Machine-learning estimates, not calculations

Compound  Theory  Remark  Work of separation [J/m²]
YSb (100) deposited on V<sub>3</sub>Sn (100)  surrogate r2SCAN+rVV10  -  1.65
P63/mmc Zr(10-10) on Pnma HfSi(210)  surrogate r2SCAN+rVV10  -  3.57
Cd (0001) deposited on β-Co (100)  surrogate r2SCAN+rVV10  -  2.39
Cr<sub>5</sub>B<sub>3</sub> (001) deposited on V<sub>3</sub>Sb (100)  surrogate r2SCAN+rVV10  -  5.24
CuAu (101) deposited on SrS (100)  surrogate r2SCAN+rVV10  this method failed a lab check: work of separation  0.92
Ti<sub>2</sub>Se (100) deposited on V (100)  surrogate r2SCAN+rVV10  -  3.57
ThP (100) deposited on Fe (100)  surrogate r2SCAN+rVV10  -  3.64
CuS<sub>2</sub> (100) deposited on SrRuO<sub>3</sub> (010)  surrogate r2SCAN+rVV10  -  1.59